According to ML-r²SCAN, Bi₃Nb₂O₁₂Ta in I4₁/a has an optical permittivity ε_opt of 5.99. According to ML-r2SCAN with HSE06's shift, a-Ti–Ta–Te–Si–O (9.8 at.% Ti, 9.5 at.% Ta, 8.9 at.% Te, 3.5 at.% Si and 68.3 at.% O) (remark: a learned potential made the glass; this method failed a lab check) has an estimated Tauc band gap of 3.99 eV. At the ML-r²SCAN level, BiC₂CuNb₅S₃ in P-6m2 shows an unscreened plasma frequency of 3.48 eV. At the ML-r²SCAN level, AlLiN₄Si₂ in Pbca shows a formation energy of -1.38 eV/atom. At the ML-r2SCAN+rVV10 level, a (20-1) slab of AsBa₂F₇ in P2₁/c shows an ionization potential of 6.91 eV. At the ML-r2SCAN with HSE06 band edges level, As vacancy in Ga8SbAs7 in F-43m (in the growth that favours it most) (remark: further charges may be stable) shows an E_form (E_F at midgap) of 2.39 eV. At the ML-r²SCAN level, Hf₃P₁₂Sc₂Ti₃Zr₄ in P4/nmm shows an unscreened plasma frequency of 4.36 eV. At the ML-r²SCAN level, the (041) surface of Pd3In3Sb4 in Cmcm shows a surface energy per unit area of 0.56 J m⁻².